Machine-learning estimates for possibly hypothetical materials (not simulated directly).

amorphous Sn54Hf27Ag19 oxide | ML-r²SCAN+rVV10 (remark: a learned potential made the glass) | density: 7.6 g/cc
film of Ni (001) on BaWO$_{4}$ (001) | ML-r²SCAN+rVV10 with HSE06 band edges | Schottky barrier height for electrons: 2.0 eV
film of Pb (111) on ReO$_{3}$ (110) | ML-r²SCAN+rVV10 (remark: this method failed a lab check) | work of separation W$_{sep}$: 0.6 J m⁻²
BiSc$_{0.5}$Al$_{0.5}$O$_{3}$/Y$_{0.5}$La$_{0.5}$GaO$_{3}$, coherently strained to (001)-oriented AgTaO$_{3}$ | an ML model of a dielectric-dependent hybrid+SOC (remark: this method failed a lab check) | ΔE$_{v}$ (first layer relative to the second layer): 0.9 eV
Ba$_{4}$AlNbO$_{8}$ [Pbam] | ML-r²SCAN+D4 | estimated energy gap: 3.2 eV
amorphous Ge40As17Se43 | an ML model of a learned potential | density: 4.6 g/cc
ThNi$_{2}$ (10$\bar{1}$0) [P6/mmm]/ZnS (110) [F$\bar{4}$3m] Schottky contact | ML-r²SCAN+rVV10 with HSE06 band edges (remark: this method failed a lab check) | Schottky barrier height for electrons: 1.2 eV
(201) Zr$_{2}$CoB$_{2}$ surface [P4/mbm] | ML-RPBE | RPBE ΔE$_{ads}$(*H): -0.9 eV